Estimated by a model fitted to DFT

Crystal  Space group  Case  Functional  Remark  Result
β-Si3N4  P63/m  Al on Si's site next to Ba on Si's site  ML-predicted hybrid DFT (HSE06)  shallow levels aren't counted  (-2/-3) thermodynamic transition level above the valence band edge 3.2 eV
hexagonal BN  P6$_3$/mmc, No. 194  Co$_{i}$ migration, charge state +1  ML-predicted hybrid DFT (HSE06)  -  migration barrier 0.24 eV
monoclinic HfO2  P21/c  Lu on Hf's site next to Mg on Hf's site  surrogate hybrid DFT (HSE06)  -  binding energy (neutral pair from neutral constituents, energy cost of separating the pair) 0.86 eV
zinc-blende ZnSe  F-43m  interstitial Li next to interstitial Na  surrogate hybrid DFT (HSE06)  -  binding energy (Fermi energy at the conduction band edge, energy cost of separating the pair) -0.32 eV
bulk 2H-MoS$_2$  P6$_3$/mmc, No. 194  Pt$_{i}$ migration, charge state +2  estimated DFT (r2SCAN)  -  migration barrier 1.23 eV
4H-SiC  P6$_3$mc, No. 186  chlorine–sulfur complex (Cl$_{C}$–S$_{Si}$)  estimated hybrid DFT (HSE06)  -  binding energy ((Cl$_{C}$-S$_{Si}$)$^{•}$ formed from Cl$_{C}^{•}$ + S$_{Si}^{×}$, energy cost of separating the pair) 2.34 eV
zinc-blende SiGe  F-43m  Br on Si's site next to P on Ge's site, an ordered alloy  ML-estimated hybrid DFT (HSE06)  shallow levels aren't counted  (0/-1) thermodynamic transition level above the valence band edge 1.05 eV
cuprite Cu$_2$O  -  chlorine–nitrogen complex (Cl$_{O}$–N$_{i}$)  ML-estimated hybrid DFT (HSE06)  -  binding energy (Fermi energy at the conduction band edge, energy cost of separating the pair) -0.4 eV
alpha-quartz SiO$_2$  -  silver–magnesium complex (Ag$_{Si}$–Mg$_{Si}$)  ML-hybrid DFT (HSE06)  -  binding energy (Fermi energy at the conduction band edge, energy cost of separating the pair) -2.84 eV
ordered Hf$_{0.5}$Zr$_{0.5}$O$_2$  Pc, No. 7  boron–gallium complex (B$_{Hf}$–Ga$_{Zr}$), an ordered alloy  ML-estimated hybrid DFT (HSE06)  -  binding energy ((B$_{Hf}$-Ga$_{Zr}$)$^{×}$ formed from B$_{Hf}^{×}$ + Ga$_{Zr}^{×}$, energy cost of separating the pair) 1.09 eV
theta-Al$_2$O$_3$  C2/m, No. 12  lanthanum–iron complex (La$_{Al}$–Fe$_{i}$)  surrogate hybrid DFT (HSE06)  shallow levels aren't counted  (+2/+1) thermodynamic transition level above the valence band edge 2.16 eV
rock-salt TiN  Fm-3m, No. 225  He$_{i}$ migration  ML-DFT (r2SCAN)  -  migration barrier 0.64 eV
Si-I  -  chlorine–zinc complex (Cl$_{Si}$–Zn$_{Si}$)  ML-estimated hybrid DFT (HSE06)  shallow levels aren't counted  (+1/0) thermodynamic transition level above the valence band edge 0.92 eV
rutile GeO$_2$  P4$_2$/mnm, No. 136  Co$_{i}$ migration, charge state +1  ML-DFT (r2SCAN)  -  migration barrier 0.48 eV
monoclinic ZrO$_2$  -  niobium–beryllium complex (Nb$_{Zr}$–Be$_{i}$)  surrogate hybrid DFT (HSE06)  -  binding energy ((Nb$_{Zr}$-Be$_{i}$)′ formed from Nb$_{Zr}$′ + Be$_{i}^{×}$, energy cost of separating the pair) 0.3 eV
zinc-blende AlAs  F-43m, No. 216  gallium–vacancy pair moving on the aluminum sublattice, charge state -3  ML-estimated DFT (r2SCAN)  -  migration barrier 1.95 eV
zinc-blende GaP  F-43m, No. 216  selenium–vacancy pair moving on the phosphorus sublattice, charge state -2  ML-predicted DFT (r2SCAN)  -  migration barrier 3.06 eV
cubic In$_2$O$_3$  -  zinc–beryllium complex (Zn$_{In}$–Be$_{i}$)  estimated hybrid DFT (HSE06)  -  binding energy (Fermi level at the host's own trapped hole's level, energy cost of separating the pair) 0.27 eV
HfSiO4  I41/amd  B on Si's site next to Ta on Si's site  ML-hybrid DFT (HSE06)  -  binding energy ((B$_{Si}$-Ta$_{Si}$)$^{••}$ formed from B$_{Si}^{•}$ + Ta$_{Si}^{•}$, energy cost of separating the pair) 0.01 eV
sphalerite ZnTe  -  fluorine–potassium complex (F$_{Te}$–K$_{i}$)  surrogate hybrid DFT (HSE06)  -  binding energy (Fermi energy at mid-gap, energy cost of separating the pair) 0 eV
wurtzite ZnO  -  carbon–zinc complex (C$_{Zn}$–Zn$_{i}$)  ML-hybrid DFT (HSE06)  -  binding energy ((C$_{Zn}$-Zn$_{i}$)$^{••}$ formed from C$_{Zn}^{×}$ + Zn$_{i}^{••}$, energy cost of separating the pair) 2.04 eV
ZrSiO$_4$  I4$_1$/amd, No. 141  beryllium–potassium complex (Be$_{Zr}$–K$_{Zr}$)  ML-estimated hybrid DFT (HSE06)  -  binding energy (neutral pair from neutral constituents, energy cost of separating the pair) 2.24 eV
sinoite (Si$_2$N$_2$O)  -  tellurium–vacancy complex (Te$_{N}$–v$_{Si}$)  ML-estimated hybrid DFT (HSE06)  shallow levels aren't counted  (+2/+1) thermodynamic transition level below the conduction band edge 5.97 eV
wurtzite AlN  P6$_3$mc, No. 186  Ag$_{i}$ migration, charge state +2  ML-DFT (r2SCAN)  -  migration barrier 1.04 eV